Formula & Functional & Valence offset (film less substrate) [eV] \\
\hline
SrCaGe(100) (Pnma) on zirconia(001) (P42/nmc) & ML-r2SCAN+rVV10 with HSE06 band edges & 4.9 \\